Machine-learning estimates, not calculations

formula & theory & remark & work of separation per unit area [J/m²] \\
\hline
I4/m Ta4N5(001) on C2/m NbAs2(20-1) & surrogate r2SCAN+rVV10 & - & 1.74 \\
film of hexagonal Be(0001) on tetragonal CrO2(100) & surrogate r2SCAN+rVV10 & - & 2.59 \\
P6/mmm LaZn5(11-21) on I4/mcm BaTe2(112) & surrogate r2SCAN+rVV10 & this method failed a lab check: work of separation & 1.32 \\
film of trigonal La2O2S(0001) on hexagonal CaIn2P2(0001) & surrogate r2SCAN+rVV10 & - & 0.82 \\